Note: every value here is a machine-learned estimate of the named method's result; none was calculated or measured. Some random noise has been added.

This section concerns the complex formed when the Ni interstitial joins the vacancy-dopant cluster Sb2V in diamond-cubic germanium (Fd3̄m), whose capture energy (drop in energy on adding one neutral interstitial to the neutral cluster) in estimated HSE is 3.0 eV.
If you need the binding energy (positive if they attract) (between neutral defects) for B on Si's site next to Co on Si's site in zinc-blende SiGe (F-43m, an ordered alloy), estimated HSE gives 0.3 eV.
Entry for diamond-cubic Ge (Fd-3m) containing an extra Zn atom between lattice sites attached to the dopant-decorated vacancy Mg3V: estimated HSE incremental binding energy (separate cluster and interstitial minus the combined complex, all neutral) = 3.0 eV.
The value we adopt for the estimated HSE binding energy (neutral pair from neutral constituents, positive = bound) of the Au-Sb pair (Au_Ge–Sb_Si) in zinc blende SiGe (compositionally ordered alloy) is 1.56 eV.
We consider a Fe–Fe defect pair (Fe_Ge–Fe_Ge) in Ge, for which the estimated HSE binding energy (positive if they attract) (between neutral defects) is 1.28 eV.
The estimated HSE result for the pairing energy (positive means attraction) for neutral defects of interstitial Au next to interstitial Pt in diamond cubic Si (Fd-3m) is about 0.91 eV.
